Machine-learning estimates for materials that may not exist.

Li2SiBr6 (space group P-31m); ML-r2SCAN+rVV10; estimated least direct gap with spin-orbit coupling 2.87 eV
Pt2In2O7 (space group Fd-3m); ML-DFT-HSE06; estimated band gap with spin-orbit coupling 3.46 eV
In25Si5As2P3 (space group C2/c); ML-DFT-r2SCAN; cohesive energy 2.91 eV/atom
CaNi2Be3 (space group P6/mmm); ML-DFT-r2SCAN; interband ε2 (5 eV) 4.10